formula  symmetry  system  functional  remark  result
NaIrS₂  P3̄m1  neutral sodium vacancy (V_{Na}), Na-rich limit  ML-r2SCAN+rVV10  -  E_form 2.21 eV
scheelite calcium wolframate  -  substitutional sulfur on the oxygen site (S_{O})  ML-r2SCAN with HSE06 band edges  further charges may be stable  (+1/0) thermodynamic transition level above the valence band edge 1.54 eV
CH₄BaN₆O₄  P1̄  -  ML-r2SCAN+rVV10  -  effective mass of holes 11.2 mₑ
amorphous In40W25Zn19Ag16 oxide  -  -  ML-r2SCAN+rVV10  a learned potential made the glass  mass density 6.94 g/cm3
GdSc₇O₁₂  C2/c  -  ML-r²SCAN  -  electronic part of the relative permittivity (εel) 4.28
Bi₂O₃ (bismuth sesquioxide)  P4̄2₁c  substitutional hafnium on the bismuth site (Hf_{Bi}), in the growth limit that most favours this defect  ML-r2SCAN with HSE06 band edges  further charges may be stable  formation energy (EF = Eg/2) 0.36 eV
glassy Si₀.₆₉Ta₀.₂₅Y₀.₀₆O₁.₀₇N₀.₆₈  -  -  ML-HSE  a learned potential made the glass  predicted band gap including tail states 3.39 eV
Al₄Fe₃Tc₂Pt  Pmmm  neutral iron vacancy (V_{Fe}), Fe-rich limit  ML-r²SCAN  -  E_form 0.90 eV
La4In6SiAs4S3  Immm  (010) surface  ML-r²SCAN  -  surface energy γ 0.46 J/m^2
monolayer TiS3 on AuIn2(111)  -  -  ML-r2SCAN+rVV10  -  unrelaxed interfacial cleavage energy 0.55 J/m^2
Sc₂Hf₂O₇  C2/m  -  ML-HSE  -  predicted electronic band gap 6.22 eV
Cu3In2GaSe6  C2  N on Se's site  ML-r2SCAN with HSE06 band edges  further charges may be stable  (0/−1) thermodynamic transition level above the valence band edge 0.00 eV
MnSN₂  Pna2₁  -  ML-r²SCAN  -  shear elastic modulus 25.2 GPa
glassy Hf₀.₇₂Zr₀.₁₅Al₀.₁₃O₀.₇₇N₀.₇₇  -  -  ML-r2SCAN with HSE06's shift  a learned potential made the glass; this method failed a lab check  predicted optical band gap (Tauc) 3.23 eV
Fr₂RbSb  Aea2  -  ML-r2SCAN+rVV10  -  bulk modulus B 11.3 GPa
K₂TlGaTe₄  I4̄2m  -  ML-r2SCAN+rVV10  -  predicted electronic band gap 0.63 eV